Properties predicted by machine learning for real and hypothetical materials (not calculations)

formula, symmetry, functional, result
Ba-Y-Ag-Sn compound Ba2YAg4Sn3, P-4m2, ML-r²SCAN, absorptive part of the interband relative permittivity at 0.75 eV 29.6
CaLaGaTiO6, Pc, ML-r²SCAN+U, Young's modulus E 245 GPa
thorium zirconium oxide (Th3ZrO8), R-3m, ML-r²SCAN shifted to the HSE06 gap, direct-transition absorption coefficient α(589 nm) 0.0 per μm
Sc4Ti2Zn3Pd3, C2/m, ML-r²SCAN, reflectance at 450 nm 46.2 %